Approximate values from a learned model for possibly hypothetical materials.

[ML-r²SCAN+rVV10] a-(Ta₂O₅)₀.₂₉₉(TiO₂)₀.₂₇₃(GeO₂)₀.₂₄₇(ZrO₂)₀.₁₈₂ (remark: a learned potential made the glass): per-atom formation energy = -2.92 eV/atom
[ML-r²SCAN+rVV10] a-Si₇₄H₂₆ (at.%, mass density 2.651 g cm⁻³) (remark: a learned potential made the glass): per-atom formation energy = 0.28 eV/atom
[ML-r²SCAN+rVV10] amorphous Ge39Te52Se9 (remark: a learned potential made the glass): per-atom formation energy = 0.03 eV/atom
[ML-r²SCAN+rVV10] a-(ZrO₂)₀.₇₈₈(Ga₂O₃)₀.₂₁₂ (remark: a learned potential made the glass): per-atom formation energy = -3.14 eV/atom
[ML-r²SCAN+rVV10] amorphous Si65Se35 oxide (remark: a learned potential made the glass): per-atom formation energy = -2.33 eV/atom
[ML-r²SCAN+rVV10] amorphous Zn51S49 oxide (remark: a learned potential made the glass): per-atom formation energy = -1.84 eV/atom
[ML-DFT-r2SCAN] a-Co₁₄B₁₇N₆₉ (remark: a learned potential made the glass): per-atom formation energy = -0.23 eV/atom
[ML-r²SCAN+rVV10] amorphous Si40Sb7S34Se19 (remark: a learned potential made the glass): per-atom formation energy = -0.37 eV/atom
[ML-r²SCAN+rVV10] a-Mg₀.₅₅Ge₀.₄₅O₀.₉₁₆N₀.₃₅₆ (remark: a learned potential made the glass): per-atom formation energy = -1.87 eV/atom
[ML-r²SCAN+rVV10] a-Hf₀.₈Si₀.₁₂Y₀.₀₈O₁.₃₅₄N₀.₄₀₄ (remark: a learned potential made the glass): per-atom formation energy = -3.16 eV/atom
[ML-DFT-r2SCAN] Ni₈₁Pt₁₉ metallic glass (remark: a learned potential made the glass): per-atom formation energy = 0.09 eV/atom
[ML-DFT-r2SCAN] Fe₇₇Hf₁₂Au₁₁ metallic glass (remark: a learned potential made the glass): per-atom formation energy = 0.05 eV/atom
[ML-r²SCAN+rVV10] a-(GeO₂)₀.₄₈₇(SiO₂)₀.₂₈(TiO₂)₀.₁₉₇(Bi₂O₃)₀.₀₃₆ (remark: a learned potential made the glass): per-atom formation energy = -2.33 eV/atom
[ML-r²SCAN+rVV10] a-(SnO₂)₀.₆₄₅(GeO₂)₀.₂₆₂(In₂O₃)₀.₀₉₃ (remark: a learned potential made the glass): per-atom formation energy = -1.73 eV/atom
[ML-r²SCAN+rVV10] a-(B₂O₃)₀.₇₅(La₂O₃)₀.₂₅ (remark: a learned potential made the glass): per-atom formation energy = -2.93 eV/atom
[ML-DFT-r2SCAN] Co₇₂Ge₆B₂₂ metallic glass (remark: a learned potential made the glass): per-atom formation energy = 0.02 eV/atom
[ML-DFT-r2SCAN] Cu₆₄Si₃₆ metallic glass (remark: a learned potential made the glass): per-atom formation energy = 0.07 eV/atom
[ML-r²SCAN+rVV10] a-Ge₉As₂₄Te₅S₆₂ (remark: a learned potential made the glass): per-atom formation energy = -0.09 eV/atom
[ML-r²SCAN+rVV10] a-In₂₄Te₇₆ (remark: a learned potential made the glass): per-atom formation energy = -0.15 eV/atom
[ML-r²SCAN+rVV10] amorphous Y54Nb46 oxide (remark: a learned potential made the glass): per-atom formation energy = -3.42 eV/atom
[ML-DFT-r2SCAN] Fe₆₉Nb₁₁Co₈B₁₂ metallic glass (remark: a learned potential made the glass): per-atom formation energy = 0.08 eV/atom
[ML-r²SCAN+rVV10] amorphous Ge34Te21Se41S4 (remark: a learned potential made the glass): per-atom formation energy = -0.11 eV/atom
[ML-r²SCAN+rVV10] a-(Ga₂O₃)₀.₃₇₉(SnO₂)₀.₃₃₁(MgO)₀.₁₇₉(GeO₂)₀.₁₁ (remark: a learned potential made the glass): per-atom formation energy = -2.01 eV/atom
[ML-DFT-r2SCAN] a-Fe₆B₁₃N₈₁ (remark: a learned potential made the glass): per-atom formation energy = -0.35 eV/atom